ML estimates for materials that may not exist

C<sub>9</sub>H<sub>16</sub>Ta<sub>2</sub>O<sub>4</sub>S (P2<sub>1</sub>) | ML-r2SCAN+rVV10 | hole effective mass m<sub>p</sub>* 8.2 m_e
MgCdSeS (R3m) | ML-HSE06 with spin-orbit coupling where it matters, averaged at 300 K, over all directions | average effective mass of holes with the HSE06 hybrid functional 0.75 m_e
Mg<sub>2</sub>Ac<sub>3</sub>Sr<sub>6</sub>Na<sub>3</sub>Te<sub>14</sub> (P2/m) | ML-r2SCAN+rVV10 | hole effective mass m<sub>p</sub>* 0.89 m_e
YCdBiH4O2 (P21) | ML-r2SCAN, averaged at 300 K, over all directions | average hole effective mass 0.81 m_e